Values estimated by a neural network for real and hypothetical materials (not calculations)

According to ML-r2SCAN+rVV10, the interface between Al(111) and antifluorite-structured Li2O(111) (remark: this method failed a lab check) has an ideal work of separation (W_sep) of 0.4 J/m^2.
At the ML-r2SCAN+U+rVV10 level, CrIrF6 (R-3) shows an average electron effective mass of 3 m_0.
At the ML-r²SCAN level, thallium in rhodium at 400 K shows a Gibbs free energy of grain boundary segregation of -0.8 eV.
At the ML-r2SCAN with HSE06's shift level, amorphous Si0.64Ca0.21B0.09Y0.06O1.31N0.27 (remark: a learned potential made the glass; this method failed a lab check) shows an estimated Tauc bandgap Eg of 5.7 eV.
According to ML-r2SCAN+rVV10 with HSE06 band edges, Pb(111) on LiCl(001) (rock salt structure) has a barrier height ΦBn of 3.7 eV.
According to ML-r2SCAN+rVV10, amorphous In44Te38As10Ge8 (remark: a learned potential made the glass) has a volumetric mass density of 6.0 g/cm3.
At the ML-r²SCAN level, CsAuCl2OF2 (P21/m) shows a high-frequency dielectric constant ε∞ of 2.9.
According to an ML model of the study of adsorption in HSE06+D4 (starting from r2SCAN+rVV10's structures), the (1 1 2) surface of Co3B4 (cobalt boride) (Immm, no. 71) has an adsorption energy of sulfur from HSE06 with the D4 dispersion correction of -1.6 eV.
According to ML-r2SCAN on a learned potential's paths, migration of the Cu vacancy in Al2Cu7O10 (aluminum copper oxide) (P2, no. 3) (ion charge: 2, path: the easiest) has an E_mig of 0.9 eV.
According to ML-r2SCAN+rVV10, averaged at 300 K, Rh4Ge3Sb4SiO24 (P21/c, no. 14) has a ⟨mh*⟩ of 5 m_0.
According to ML-r²SCAN, the (1 1 0) surface of Ta3Mn2Si (tantalum manganese silicide) (P4212, no. 90) has an E_vac − EF of 4.1 eV.
According to an ML model of the study of a defect (r2SCAN+rVV10, against HSE06's band edges), Al in an interstitial position in CdIn4As4S (R3m, no. 160) (remark: further charges may be stable) has a defect formation enthalpy at mid-gap EF under the growth conditions most favourable to the defect of 1.8 eV.
According to ML-r2SCANh, a neutral S monovacancy in Na2CrHf2S6 (sodium chromium hafnium sulfide) (C2/m, no. 12) (S-rich) has an E_f of 4.0 eV.
At the ML-r²SCAN level, a neutral Zn vacancy in Ba2InZn3 (Fmmm) (Zn-rich) shows an E_f of 0.6 eV.
According to ML-r²SCAN, Sc3Ga2Ge3 (scandium gallium germanide) (Cmcm, no. 63) has an E_f of -0.6 eV atom⁻¹.
According to ML-r2SCAN+U+rVV10, K2TlCrCl6 (potassium thallium chromium chloride) (P21/c, no. 14) has an average electron effective mass of 4 m_0.